MnFeAl (I4mm), (Fe_Mn + Mn_Fe) defect complex, charge: 0 by ML-r2SCAN meta-GGA -> formation energy of a close antisite pair -0.03 eV
MgAu4 (I4/m), Au and Mg on each other's sites, charge: 0 by ML-r2SCAN meta-GGA -> formation energy of a close antisite pair 0.71 eV